Crystal, Symmetry, System, Functional, Remark, Result
TiSe2/ML Bi2Se3 contact, -, -, ML-r2SCAN+rVV10, -, unrelaxed interfacial cleavage energy 0.25 J/m²
Sr0.7La0.3O1.15 on top of 4H-SiC, -, -, ML-r2SCAN with hybrid band edges, a learned potential made the glass; this method failed a lab check, CBM of Sr0.7La0.3O1.15 relative to 4H-SiC -0.56 eV
TiO2, P4_2/mnm, (110) slab, ML-r²SCAN, -, ionization potential (IP) 7.65 eV
Ti2SiO6, P4_2/mnm, (110) slab, ML-r²SCAN, -, ionization potential (IP) 7.83 eV
CaSn4Te5, Immm, "(001) slab, from the bulk band edges", ML-HSE06, -, ionization potential (IP) 4.04 eV
Ge2NbO6, C2/c, -, ML-GW (G0W0 from r2SCAN), -, predicted E_gap 2.38 eV
Li2PdSn, F-43m, -, ML-r²SCAN, -, heat of formation -0.58 eV/atom
P3H7Br2BiS2Pb, P2_1/c, -, ML-r2SCAN+rVV10, -, effective hole mass 0.74 m0
amorphous La51Al40Si9 oxide, -, -, ML-r²SCAN, a learned potential made the glass, energy of formation (E_form) -3.41 eV/atom
NbAs(001) [I4_1md] contact on BeTe(110) [F-43m], -, -, ML-r2SCAN+rVV10 with HSE06 band edges, this method failed a lab check, n-type SBH 1.38 eV
C4H5ON2Br, P-1, -, ML-r2SCAN+rVV10, without LO-TO splitting, ω_max(Γ) 3276 cm⁻¹
Mg3ZnSe4, Pmn2_1, -, ML-r²SCAN, -, heat of formation -1.31 eV/atom